Q: What does ML-r²SCAN give for intermetallic Cu₂Au₃Sc₂ (Cmcm, no. 63)?
A: The imaginary relative permittivity (2nk) at 633 nm is 15.8.